Estimates for ideal, clean interfaces

{"formula": "Hf5Ge3 (10-10)/silver iodide (110)", "xc": "estimated r²SCAN+rVV10", "remark": "this method failed a lab check: work of separation", "work of separation (WoS) [J/m^2]": 1.8}
{"formula": "Co2FeAl (100)/molybdenum phosphide (10-10)", "xc": "estimated r²SCAN+rVV10", "work of separation (WoS) [J/m^2]": 4.2}
{"formula": "I41/amd Sn(101) on R-3m YOF(0001)", "xc": "estimated r²SCAN+rVV10", "remark": "this method failed a lab check: work of separation", "work of separation (WoS) [J/m^2]": 0.3}
{"formula": "zirconium monogermanide (001)/YNi2 (110)", "xc": "estimated r²SCAN+rVV10", "work of separation (WoS) [J/m^2]": 3.2}
{"formula": "P63/mmc Ti2InN(10-10) on P4/mmm MnGa(001)", "xc": "estimated r²SCAN+rVV10", "work of separation (WoS) [J/m^2]": 2.1}
{"formula": "Pm-3m RuAl(110) on Pnma MgB4(101)", "xc": "estimated r²SCAN+rVV10", "remark": "this method failed a lab check: work of separation", "work of separation (WoS) [J/m^2]": 2.8}
{"formula": "silver (111)/zirconium monotelluride (10-11)", "xc": "estimated r²SCAN+rVV10", "work of separation (WoS) [J/m^2]": 1.8}
{"formula": "calcium zirconate (001)/zinc aluminate (110)", "xc": "estimated r²SCAN+rVV10", "work of separation (WoS) [J/m^2]": 2.9}
{"formula": "AuSn (0001)/copper(I) chloride (110)", "xc": "estimated r²SCAN+rVV10", "remark": "this method failed a lab check: work of separation", "work of separation (WoS) [J/m^2]": 0.9}
{"formula": "La(111) on AlN(10−10) (wurtzite structure)", "xc": "estimated r²SCAN+rVV10", "remark": "this method failed its lab check", "interfacial cleavage energy [J/m^2]": 2.4}
{"formula": "c-BN (110)/iridium triarsenide (110)", "xc": "estimated r²SCAN+rVV10", "work of separation (WoS) [J/m^2]": 0.8}
{"formula": "rhodium (111)/SrHg (100)", "xc": "estimated r²SCAN+rVV10", "work of separation (WoS) [J/m^2]": 2.8}
{"formula": "scandium antimonide (100)/YGe3 (001)", "xc": "estimated r²SCAN+rVV10", "work of separation (WoS) [J/m^2]": 1.1}
{"formula": "Pm-3m LaCd(111) on Fm-3m Ca(110)", "xc": "estimated r²SCAN+rVV10", "work of separation (WoS) [J/m^2]": 1.4}
{"formula": "rubidium auride (110)/tungsten diselenide (0001)", "xc": "estimated r²SCAN+rVV10", "work of separation (WoS) [J/m^2]": 0.4}
{"formula": "magnesium antimonate (100)/barium stannate (100)", "xc": "estimated r²SCAN+rVV10", "work of separation (WoS) [J/m^2]": 1.1}
{"formula": "Pmmn Cu3Sn(001) on I41/amd ThCl4(101)", "xc": "estimated r²SCAN+rVV10", "remark": "this method failed a lab check: work of separation", "work of separation (WoS) [J/m^2]": 0.3}
{"formula": "V3Sn (100)/platinum silicide (100)", "xc": "estimated r²SCAN+rVV10", "work of separation (WoS) [J/m^2]": 3.4}
{"formula": "ZnO2H2 (010)/calcium cyanamide (11-20)", "xc": "estimated r²SCAN+rVV10", "work of separation (WoS) [J/m^2]": 1.1}
{"formula": "yttrium monosilicide (010) covered by iron (110)", "xc": "estimated r²SCAN+rVV10", "remark": "this method has passed no lab check, and failed one on pairs that react", "interfacial cleavage energy [J/m^2]": 2.7}
{"formula": "P63/mmc Zn(10-10) on R-3m CaGa2As2(10-14)", "xc": "estimated r²SCAN+rVV10", "remark": "this method failed a lab check: work of separation", "work of separation (WoS) [J/m^2]": 0.9}
{"formula": "P63/mmc Ru(10-11) on P63/mmc Ti(10-10)", "xc": "estimated r²SCAN+rVV10", "work of separation (WoS) [J/m^2]": 6.3}
{"formula": "Al(001) on PbWO4(101) (scheelite structure)", "xc": "estimated r²SCAN+rVV10", "remark": "this method failed a lab check: a work of adhesion's change between two substrates", "interfacial cleavage energy [J/m^2]": 0.7}
{"formula": "lanthanum niobate (010)/cadmium diphosphide (110)", "xc": "estimated r²SCAN+rVV10", "work of separation (WoS) [J/m^2]": 0.7}
{"formula": "nickel carbide (10-14)/rhodium (100)", "xc": "estimated r²SCAN+rVV10", "work of separation (WoS) [J/m^2]": 4.4}
{"formula": "zinc metagermanate (0001)/lead sulfide (111)", "xc": "estimated r²SCAN+rVV10", "work of separation (WoS) [J/m^2]": 0.6}
{"formula": "platinum (111)/rhodium (100)", "xc": "estimated r²SCAN+rVV10", "work of separation (WoS) [J/m^2]": 4.4}
{"formula": "P63/mcm Zr5Si3(10-10) on P63/m Nb3Se4(10-10)", "xc": "estimated r²SCAN+rVV10", "work of separation (WoS) [J/m^2]": 2.2}
{"formula": "R-3m RbSmO2(10-14) on Pnma YAlO3(001)", "xc": "estimated r²SCAN+rVV10", "work of separation (WoS) [J/m^2]": 1}
{"formula": "C2/c NdNbO4(22-1) on P41212 TeO2(110)", "xc": "estimated r²SCAN+rVV10", "work of separation (WoS) [J/m^2]": 1}
{"formula": "nickel disilicide (110)/LaCuO2 (11-20)", "xc": "estimated r²SCAN+rVV10", "remark": "this method failed a lab check: work of separation", "work of separation (WoS) [J/m^2]": 0.9}
{"formula": "Sr3SnO (100)/zirconium monotelluride (10-10)", "xc": "estimated r²SCAN+rVV10", "work of separation (WoS) [J/m^2]": 1.2}